Machine-learning estimates for materials that may not exist

Within ML-r2SCAN+rVV10, MgGa2Se2S2 (R-3m) is found to have a universal anisotropy factor A_U of 1.74.
Sc₂Pd₄BiAl (No. 123) was studied in ML-r²SCAN, where its universal anisotropy factor A_U equals 1.15.